Output of a DFT surrogate for materials that may not exist (not calculations)

[ML-DFT (r2SCAN)] YNi4Al8(100) (I4/mmm): surface energy σ = 1.66 J/m²